Surrogate-model predictions for materials that may not exist:

At the ML-r2SCAN+rVV10 and r2SCAN level, Rb2Se3 (Cmc2_1) shows a maximum thickness-shear electromechanical coupling coefficient k² of 2.1 %.
At the ML-DFT (r2SCAN) level, LaMgZrPt2 (I-4m2) shows a v_m of 1.73 km/s.
According to ML-DFT (r2SCAN), Nb4Fe2S3N2 (Cmcm) has a reflectivity at 550 nm of 50.5 %.
According to ML-r2SCAN+rVV10, TaS2F2 (P-1) (at 300 K) has a median mean free path of heat-carrying phonons of 79 nm.
At the ML-DFT (r2SCAN) level, Ti8FeCr3 (P4/mmm) shows a mean-field ordering temperature of 1124 K.
At the ML-r2SCAN+rVV10 level, Ce3RhTe2 (I4/mmm) shows a C_abs/V of a small sphere in water (700–1350 nm) of 8.26 μm²/μm³.
At the ML-r2SCAN+rVV10 with HSE06 band edges level, Pm-3m HoHg(110) on F-43m AlP(110) (remark: this method failed a lab check; 4f levels left out) shows a p-type barrier height of 1.77 eV.
At the ML-DFT (r2SCAN) level, In3Si6Ni (R-3m) shows an imaginary dielectric function ε_2 (interband only) at 0.75 eV of 23.4.